Estimates, from a fitted model

ML-estimated band gap [eV]:
YB2FO4 | 7.09
RhFeGd₂O₆ | 1.53
In₀.₉Ga₀.₁As (space group F-43m) | 0.49
Mg(ScO2)2 | 5.87
Ca4In4O17Ru2Y2 | 1.93
TlKRb₂F₆ | 5.35
Yb₃Si₅ON₉ | 3.07
W₁₇.₄Mn₀.₆O₄₉ | 2.49
YBa₂SbSe₆ | 1.53
Sm₁.₈₈K₀.₁₂O₃ | 5.20
Gd₁.₉Y₀.₁Cl₃ | 0.94
W₂CdTmO₈ | 4.04
K2IrO3 | 0.36
GaAs0.17P0.83 | 2.13
MnCN₂ (manganese carbodiimide) | 3.50
CsAs₂S₄ (space group P-1) | 2.28